According to ML-r2SCAN with HSE06 band edges, the nickel monophosphide/gallium nitride (0001̄) contact (remark: this method failed a lab check) has a Schottky barrier to the conduction band of 0.32 eV.
At the ML-r2SCAN level, ordered In₀.₂Al₀.₈P (Imm2, #44) shows an enthalpy of formation of -0.66 eV per atom.
At the ML-r2SCAN+U level, the (201) surface of AgZnF5 (C2/c) shows an E_surf of 0.40 J m-2.
At the ML-r2SCAN with HSE06's shift level, amorphous 80.2HfO₂·11.4Nb₂O₅·8.4Ta₂O₅ (remark: a learned potential made the glass; this method failed a lab check) shows an estimated Tauc-plot optical bandgap of 4.43 eV.
According to ML-r2SCAN+rVV10, ordered Cs₀.₅Rb₁.₅Sn₂S₃ (P2₁, #4) (temperature: 300) has a directionally averaged lattice thermal conductivity κl at 300 K for a monoisotopic composition (Peierls–Boltzmann equation, r2SCAN) of 0.39 W/mK.
At the ML-r2SCAN with HSE06 band edges level, the H vacancy (V(H)) in LiH₂Cl₃O₉ (P1, #1) (remark: further charges may be stable) shows a (0/−) CTL above the VBM of 2.38 eV.
At the ML-r2SCAN+rVV10 level, silver(001) on a corundum-type gallium oxide (112̄0) substrate (remark: this method failed a lab check) shows an ideal work of separation of 0.93 J m-2.
According to ML-r2SCAN, amorphous Si51Al30Ta19 oxynitride with 13% N (remark: a learned potential made the glass) has an estimated energy gap including band tails of 3.05 eV.
At the ML-r2SCAN+rVV10 level, a-Si₁₅As₁₆Te₄₅S₂₄ (remark: a learned potential made the glass) shows a ΔEf of -0.14 eV per atom.
At the ML-r2SCAN with hybrid band edges level, amorphous Hf₀.₇Nb₀.₃O₁.₈₄N₀.₂ in contact with germanium (remark: a learned potential made the glass; this method failed a lab check) shows an electron tunneling barrier of 1.57 eV.
At the ML-r2SCAN with HSE06 band edges level, N on P's site in Zn4(P2S6)3 (C2/m) (remark: further charges may be stable) shows a (0/−) CTL above the VBM of 1.97 eV.
At the ML-r2SCAN+D3 level, a-Bi₁₅Ge₂₂S₆₃ (remark: a learned potential made the glass) shows an estimated bandgap without tail states of 2.15 eV.
According to ML-r2SCAN+rVV10, orthorhombic trinickel boride (011)/cubic strontium titanate (110) (remark: this method failed a lab check) has an ideal work of separation of 1.66 J m-2.
According to ML-r2SCAN with HSE06 band edges, Au at the Ag position (Au(Ag)) in AgAl₃As₂Se₂ (P4̄m2, #115) (defect formation energy minimized over growth conditions) (remark: further charges may be stable) has a defect formation energy at mid-gap of 0.31 eV.
According to ML-HSE06, SrGe5Br12 (C2/m) has an estimated energy band gap of 3.07 eV.
At the ML-r2SCAN+rVV10 level, Sr₅H₉CrN₂O₈ (R3̄, #148) shows a bulk modulus B0 of 58 GPa.
At the ML model of the study of a defect (r2SCAN, against HSE06's band edges) level, interstitial H (Hᵢ) in La₃YO₆ (R3̄, #148) (remark: further charges may be stable) shows an energy of formation of the defect with the Fermi energy at the gap centre, in the growth limit that favours it of 0.80 eV.
According to ML-r2SCAN+rVV10, amorphous Al60Hf35Ti5 oxide (remark: a learned potential made the glass) has a ΔEf of -3.42 eV per atom.
According to ML-r2SCAN, quasi-harmonic to first order, ordered TaW₀.₅Mo₁.₅ (P4mm, #99) has a r2SCAN-calculated average linear thermal expansivity at T = 300 K of 5.2 ppm/K.
According to ML-r2SCAN, Mo₃Ge₂ (P6₃/mmc, #194) has a shear modulus μ of 88 GPa.
According to ML-r2SCAN+rVV10, LuHSe (2L) (remark: this method failed a lab check) has a W_sep of 0.430 J m-2.
At the ML-r2SCAN level, Ag₂ZnCl₄ (Pm, #6) shows an effective mass of a hole (m*h) of 2.21 m₀.
According to ML-r2SCAN+rVV10 with HSE06 band edges, C on Sb's site in Be3Sb2 (P-3m1) (remark: further charges may be stable) has a (0/−) CTL above the VBM of 0.00 eV.
According to ML-r2SCAN, TlTbSe2 (R-3m) has an electron band mass of 0.81 m₀.